| formula | space group | case | method | work function Φ [eV] |
|---|---|---|---|---|
| Ta2Si3Sb(010) | Cmcm, #63 | - | ML-r2SCAN | 4.74 |
| TiNbPd2O4(11-1) | C2/c, #15 | - | ML-r2SCAN | 4.35 |
| Sr3In2Ga2(40-1) | C2/m, #12 | - | ML-r2SCAN | 2.92 |
| YPtCu(201) | Cmcm, #63 | - | ML-PBEsol | 3.64 |
| Ca2MnZn6(0001) | P-3m1, #164 | - | ML-r2SCAN | 2.87 |
| Cr2Rh3Pt3(110) | Pmmm, #47 | - | ML-r2SCAN | 4.62 |
| Sc5B4N3 | P-3m1 | (10-13) surface | ML-r2SCAN | 3.21 |
| TcIr2(121) | Immm, #71 | - | ML-r2SCAN | 5.23 |